Estimates, from a fitted model

Columns: ML-estimated static dielectric constant; ML-estimated average volume per atom [Å³]; ML-estimated thermal conductivity [W/mK]
PbCuO$_{2}$ | 19, 14.77, 3.3
K$_{0.77}$Li$_{3.23}$H$_{8}$N$_{4}$ | 6.7, 9.37, 2.7
La0.3Ca0.7MnO3 | 30, 10.88, 2.8
Sr$_{2}$LaNbO$_{6}$ | 33, 14.84, 1.7
KCoF$_{2.55}$Cl$_{0.45}$ | 6.5, 15.25, 2.7
BaIr2PbO6 | 24, 13.55, 2.6
MnOF$_{3}$ | 6.0, 11.88, 2.0
P$_{2}$S$_{3}$ | 7.4, 23.1, 2.9
Fe$_{0.4}$Ni$_{0.6}$Se [P4/nmm, No. 129] | 16, 17.09, 3.7
Sr$_{2}$CuSi$_{2}$O$_{7}$ | 7.9, 13.82, 3.3
VBrO$_{2}$ | 11, 17.58, 3.0
BaCaW$_{2}$O$_{8}$ | 10, 14.47, 2.7
SrBa$_{3}$Nb$_{2}$Tc$_{4}$O$_{23}$ | 16, 15.17, 1.4
Na$_{2}$Cd$_{0.85}$Mn$_{0.15}$H$_{8}$S$_{2}$O$_{12}$ [P2$_{1}$/c, No. 14] | 6.5, 10.33, 1.3
MnSeS | 14, 20.1, 2.7
Zn0.8Mn0.2Se | 9, 23.3, 4.4